Estimated by a model fitted to DFT

{"formula": "theta-aluminium oxide", "case": "Sr_Al-Zn_Al associate", "xc": "ML-predicted DFT-HSE06", "remark": "shallow levels aren't counted", "ε(+1/+2) − Ev [eV]": 0.19}
{"formula": "HfO2", "sg": "Pca21", "case": "vacancy of Hf next to interstitial Cr", "xc": "ML-DFT-HSE06", "E_bind ((V_Hf-Cr_i) (q = -4) formed from V_Hf (q = -4) + Cr_i (q = 0), positive if bound) [eV]": 1.48}
{"formula": "GaN (gallium mononitride)", "case": "Nb_Ga-V_N associate", "xc": "ML-predicted DFT-HSE06", "E_bind ((Nb_Ga-V_N) (q = +3) formed from Nb_Ga (q = +2) + V_N (q = +1), positive if bound) [eV]": -0.86}
{"formula": "alpha-quartz silicon(IV) oxide", "case": "Fe_Si-P_Si associate", "xc": "surrogate DFT-HSE06", "E_bind ((Fe_Si-P_Si) (q = +1) formed from Fe_Si (q = 0) + P_Si (q = +1), positive if bound) [eV]": 0.31}
{"formula": "β-Ga2O3", "sg": "C2/m", "case": "Al on Ga's site next to W on Ga's site", "xc": "ML-estimated DFT-HSE06", "remark": "shallow levels aren't counted", "ε(+2/+3) − Ev [eV]": 1.79}
{"formula": "3C-SiC", "sg": "F-43m", "case": "Se on C's site next to interstitial vanadium (V, which isn't a vacancy)", "xc": "estimated DFT-HSE06", "E_bind ((Se_C-vanadium_i) (q = +1) formed from Se_C (q = +2) + vanadium_i (q = 0) + e⁻, positive if bound) [eV]": 0.67}